Estimated by a model fitted to DFT

With estimated r²SCAN+rVV10, we obtain for NbSi₂ (0001) grown on Hf₂Si (101) a work of separation (WoS) of 3.6 J/m2.

Calculations on V₃S (100) grown on MnAs (101̄0) with estimated r²SCAN+rVV10 yield a work of separation (WoS) of 2.5 J/m2.

Calculations on Fm-3m ErSb(100) on P63/mmc AuSn(10-10) with estimated r²SCAN+rVV10 yield a work of separation (WoS) of 1 J/m2.

Calculations on Al(001) on Zr-ended Zr2SnC(0001) (211 MAX structure) with estimated r²SCAN+rVV10 (remark: this method has passed no lab check, and failed one on pairs that react) yield an interfacial cleavage energy of 3.8 J/m2.

With estimated r²SCAN+rVV10, we obtain for TaMoN (001) grown on ZrGe₂ (001) a work of separation (WoS) of 1.6 J/m2.

With estimated r²SCAN+rVV10, we obtain for PtSe₂ (0001) grown on TiSe₂ (0001) a work of separation (WoS) of 0.4 J/m2.

With estimated r²SCAN+rVV10, we obtain for P42/mnm TaO2(100) on P-6m2 MoP(10-11) a work of separation (WoS) of 1.8 J/m2.

Calculations on Al(111) on BiOCl(001) (matlockite structure) with estimated r²SCAN+rVV10 (remark: this method failed a lab check: a work of adhesion's change between two substrates) yield an interfacial cleavage energy of 0.3 J/m2.

Calculations on P63/m Nb3S4(10-10) on Fm-3m SnTe(100) with estimated r²SCAN+rVV10 (remark: this method failed a lab check: work of separation) yield a work of separation (WoS) of 1.1 J/m2.

With estimated r²SCAN+rVV10, we obtain for NbIr (100) grown on V₃Sb (110) a work of separation (WoS) of 6.5 J/m2.

With estimated r²SCAN+rVV10, we obtain for LiBr (100) grown on Gd₃NbO₇ (010) a work of separation (WoS) of 0.7 J/m2.

Calculations on RuIn₃ (101) grown on SiO₂ (100) (P4₁2₁2) with estimated r²SCAN+rVV10 yield a work of separation (WoS) of 2.5 J/m2.